Estimated by a model fitted to DFT

ML-estimated r²SCAN+rVV10 gives a film of NiSi₂(111) on Nb₃B₄(001) a work of separation of 3.97 J/m².
ML-estimated r²SCAN+rVV10 predicts that P4/nmm InBi(001) on Fm-3m Al(111) has a work of separation of 0.72 J/m².